Surrogate-model predictions

Crystal & Symmetry & System & Functional & Remark & Result \\
\hline
low quartz (SiO$_{2}$) & - & pair made of a Nb atom occupying a Si lattice site and a Li atom occupying a Si lattice site ($\mathrm{Nb_{Si}}$–$\mathrm{Li_{Si}}$) & surrogate HSE & - & binding energy (positive if they attract) (Li_Si(-3) + Nb_Si(+1) → Li_Si–Nb_Si(-2)) 3.57 eV \\
ordered Hf$_{0.5}$Zr$_{0.5}$O$_{2}$ & Pc, No. 7 & pair made of a H interstitial and a Sc atom occupying a Zr lattice site ($\mathrm{H_{i}}$–$\mathrm{Sc_{Zr}}$), ordered alloy phase & estimated HSE & shallow levels aren't counted & transition level above valence band (0/-2) 4.2 eV \\
zinc-blende GaAs & - & pair made of a Sr atom occupying a Ga lattice site and an In atom occupying a Ga lattice site ($\mathrm{Sr_{Ga}}$–$\mathrm{In_{Ga}}$) & ML-predicted HSE & - & binding energy (positive if they attract) (between neutral defects) 0.02 eV \\
BN & F-43m & Mo on B's site next to Zn on B's site & ML-HSE & shallow levels aren't counted & transition level above valence band (-1/-2) 5.67 eV \\
zinc-blende ZnS & - & pair made of a Cr interstitial and a P atom occupying a Zn lattice site ($\mathrm{Cr_{i}}$–$\mathrm{P_{Zn}}$) & ML-predicted HSE & - & binding energy (positive if they attract) (between neutral defects) 1.77 eV \\
zinc-blende GaP & - & pair made of a Ga-site vacancy and a Ba atom occupying a Ga lattice site ($\mathrm{V_{Ga}}$–$\mathrm{Ba_{Ga}}$) & ML-predicted HSE & shallow levels aren't counted & transition level above valence band (+1/0) 0.33 eV \\
ceria (CeO$_{2}$) & Fm$\bar{3}$m, No. 225 & pair made of a N atom occupying an O lattice site and a Ca atom occupying a Ce lattice site ($\mathrm{N_{O}}$–$\mathrm{Ca_{Ce}}$) & ML-estimated HSE & shallow levels aren't counted & transition level below conduction band (+2/+1) 1.74 eV \\
β-Ga$_{2}$O$_{3}$ & - & pair made of a Li atom occupying a Ga lattice site and an Ag atom occupying a Ga lattice site ($\mathrm{Li_{Ga}}$–$\mathrm{Ag_{Ga}}$) & ML-HSE & shallow levels aren't counted & transition level above valence band (-1/-2) 2.07 eV \\